Sr4GeN4 (space group C2/c), substitutional molybdenum impurity at the germanium site; an ML model of the study of a defect (r²SCAN, against HSE06's band edges) (remark: further charges may be stable); mid-gap defect formation energy in the most favourable chemical-potential limit: -0.5 eV